Machine-learned estimates follow: all values approximate what the named method would give, and none is a calculation or measurement. Some random noise has been added.

If you need the segregation energy (negative when the best interface site is more stable than a site inside the semiconductor) for Er on Si (111) with substitutional S on the Si site at the interface (remark: an idealized interface), estimated DFT-r2SCAN gives -2.2 eV.
With exchange and correlation described by estimated DFT-HSE06, the binding energy (positive if they attract) (between neutral defects) for Hf on Zn's site next to interstitial O in wurtzite ZnO (P63mc) is 3.0 eV.
Estimated DFT-r2SCAN bulk-to-interface segregation energy for NiAl on Ge (110) with C occupying one Ge site at the interface (remark: an idealized interface): about -0.46 eV.
Method: estimated DFT-HSE06; property: pair binding energy (neutral defects, positive if bound); structure: a nearest-neighbor Cr_Ge–Ni_i pair in α-germanium; value: 1.4 eV.
The short answer is that the estimated DFT-r2SCAN bulk-to-interface transfer energy (dopant energy at the best interface site minus that in the semiconductor) for the O interstitial at the buried interface of ZrGe-covered Si (111) (remark: an idealized interface) is -0.8 eV.
Based on estimated DFT-HSE06, the total association energy (energy released when the vacancy and all dopants come together, all species neutral) for a cluster of one Sn and two As substituted next to a vacancy in α-Ge is estimated at 3.6 eV.
Our estimated DFT-HSE06 estimate of the E_bind (energy released on pairing) for neutral defects for Ta on La's site next to W on La's site in hexagonal La2O3 (P-3m1) is -0.4 eV.
The estimated DFT-HSE06 value of the complex binding energy (positive if bound) for neutral pair from neutral constituents for the (Cl_{i}–S_{P}) defect complex in ZB InP is 1.6 eV.
Within estimated DFT-HSE06, the binding energy (positive if they attract) (between neutral defects) for Fe on Si's site next to interstitial O in diamond cubic Si (Fd-3m) comes to about 0.7 eV.
The table lists the estimated DFT-HSE06 E_bind (neutral defects, energy released on pairing) for the Pt-Hf pair (Pt(i)–Hf(i)) in zincblende Si0.5Ge0.5 (#216, alloy in an ordered configuration) as 0.95 eV.
Estimated DFT-HSE06 predicts the binding energy (positive if they attract) (between neutral defects) for the complex formed by Ge-site F and interstitial Ni (F$_\text{Ge}$–Ni$_\text{i}$) in zinc-blende SiGe (F-43m, an ordered alloy) to be 2.4 eV.
The total neutral-cluster binding energy for a monovacancy with two Bi and two P substituted in its first shell in Ge, according to estimated DFT-HSE06, is 6.0 eV.
In the case of a single Ti interstitial added to the vacancy-centred Ge3V cluster in Si (silicon), the interstitial trapping energy (energy before capture minus energy after, neutral charge states throughout) from estimated DFT-HSE06 is 2.9 eV.
The value we adopt for the estimated DFT-HSE06 binding energy for neutral defects (positive = bound) of a nearest-neighbor F(i)–Sn(Ga) pair in beta-gallium(III) oxide (No. 12) is 3.45 eV.
For the relaxed work of separation (cost per unit area of detaching the film, with the impurity on the more favourable face) of Cu (111) on tugarinovite-type MoO2 (-101) with 7.4e14 F atoms per square centimetre between them (remark: this method has passed no lab check, and failed one on pairs that react), estimated r²SCAN+rVV10 yields about 2.0 J/m2.
